Surrogate-model predictions

estimated r²SCAN+rVV10 gives the CuAu(101)/CeO2(110) interface (remark: this method failed a lab check: a work of adhesion's change between two substrates) a work of interfacial separation per unit area of 1 J/m².
estimated r²SCAN+rVV10 predicts that orthorhombic CrB(111)/hexagonal WB2(0001) has an interface separation energy of 5.9 J/m².
estimated r²SCAN+rVV10 predicts that tetragonal Sn(100)/orthorhombic Rb2ZnCl4(001) (remark: this method failed a lab check: work of separation) has an interface separation energy of 0.2 J/m².
estimated r²SCAN+rVV10 predicts that the Cr(110)/4H-structured SiC(11−20) interface (remark: this method failed its lab check) has a work of interfacial separation per unit area of 3.8 J/m².
estimated r²SCAN+rVV10 gives P63/mmc Cr2AlC(0001) on R-3m Bi2Se3(0001) (remark: this method failed a lab check: work of separation) an interface separation energy of 2.2 J/m².
estimated r²SCAN+rVV10 gives rutile-type IrO2(101)/trigonal Ta2C(0001) an interface separation energy of 5.9 J/m².
estimated r²SCAN+rVV10 predicts that tetragonal PdHg(110)/C49 ZrSi2(021) has an interface separation energy of 2.2 J/m².
estimated r²SCAN+rVV10 predicts that face-centered cubic Pt(111)/orthorhombic V2MoO8(010) (remark: this method failed a lab check: work of separation) has an interface separation energy of 1.3 J/m².
estimated r²SCAN+rVV10 predicts that tetragonal Hf2Si(101)/trigonal SrZn2As2(10-11) (remark: this method failed a lab check: work of separation) has an interface separation energy of 1.6 J/m².
estimated r²SCAN+rVV10 gives rutile-type IrO2(110)/cubic Ca(100) an interface separation energy of 4 J/m².
estimated r²SCAN+rVV10 predicts that P6/mmm ScB2(0001) on P63/mmc CaIn2P2(0001) (remark: this method failed a lab check: work of separation) has an interface separation energy of 2.5 J/m².
estimated r²SCAN+rVV10 predicts that the RuAl(110)/InTaO4(−111) interface (remark: this method failed a lab check: a work of adhesion's change between two substrates) has a work of interfacial separation per unit area of 1.7 J/m².